Formula  Symmetry  Theory  Remark  Result
Bi₅Si₂  R3̄m, no. 166  ML-r2SCAN  probably metallic, and in good metals electrons carry most of the heat  minimal lattice thermal conductivity (k_min) 0.303 W/m-K
Zn₂Ni₉Ga  P4/mmm, no. 123  ML-r2SCAN  -  charge-current spin polarization P_j 23 %
Cu2RuGa2  Immm  ML-r2SCAN  -  imaginary relative permittivity (2nk) at 633 nm 18.1
BaCo₂F₆  P3̄1m, no. 162  ML-r2SCAN+U  -  energy separation to the next valence band of the same spin 0.007 eV